Estimates for ideal, clean interfaces

We ran estimated r2SCAN+rVV10 on TiSb$_{2}$(101) [I4/mcm] deposited on Al(111) [Fm-3m] and found that its interfacial work of separation is 1.53 J/m².

When NiS(11-20) [R3m] deposited on Hf$_{2}$Si(101) [I4/mcm] is calculated with estimated r2SCAN+rVV10, the interfacial work of separation is 3.04 J/m².

We ran estimated r2SCAN+rVV10 on LuMg(111) [Pm-3m] deposited on ZrB$_{12}$(111) [Fm-3m] and found that its interfacial work of separation is 5.04 J/m².

When Fm-3m InTe(111) on Fddd TiSi2(111) is calculated with estimated r2SCAN+rVV10, the interfacial work of separation is 1.15 J/m².